| Formula | Symmetry | System | Theory | Result |
|---|---|---|---|---|
| CaZn3Zr9 | C2/m | - | ML-r²SCAN | visible transmittance T_vis at a film thickness of 10 nm 21 % |
| Zn2Fe2CuPd14 | I2_12_12_1, No. 24 | - | ML-r²SCAN | single-crystal elastic constant C33 226 GPa |
| BiSbTe(101) | Pnma, No. 62 | - | ML-r2SCAN+rVV10 | direction-averaged surface stress (tensile positive) 0.3 N/m |
| LaCoSb | Cmcm, No. 63 | - | ML-r²SCAN | maximum plasma energy ħω_p 2.2 eV |
| CsNdP4O12 | P2_1/c, No. 14 | - | ML-r²SCAN | minimum phonon thermal conductivity 1.0 W/(m K) |
| Fe4Zn2N | Cmmm, No. 65 | neutral nitrogen vacancy | ML-r²SCAN | net moment change per monovacancy (ΔM_vac) 0.70 Bohr magnetons |
| BiYS3 | P2_1/m, No. 11 | - | ML-r2SCAN+rVV10 | minimum phonon thermal conductivity 0.48 W/(m K) |
| K2Rb2CaGeTe8 | Pnma | - | ML-r2SCAN+rVV10 | Pugh ratio (K/G) 1.7 |
| rhombohedral copper gallium oxide (01-12)/trigonal barium antimonate (11-20) heterointerface | - | - | ML-r2SCAN+rVV10 with HSE06 band edges | conduction band offset of CuGaO2 with respect to BaSb2O6 0.4 eV |
| Y3InS6 | Cmc2_1, No. 36 | - | ML-r2SCAN shifted to the HSE06 gap | c-axis refractive index at 589 nm 2.6 |
| In2GeSb4O15 | P2_1/c, No. 14 | - | ML-r²SCAN | ZPE 74 meV/atom |
| Ba6Hf2Mg4Zr3O20 | R3m | - | ML-r²SCAN | birefringence magnitude 0.02 |